Estimates from a network trained on simulations for materials that may not exist (not simulated directly)

Crystal  Symmetry  Case  Method  γ_surf [J/m^2]
Nb2InC (niobium indium carbide)  P6_3/mmc, hexagonal  (10-10) surface plane  ML-r2SCAN meta-GGA  1.86
MoZnAl2  I4/mmm, tetragonal  (100) surface plane  ML-r2SCAN meta-GGA  2.09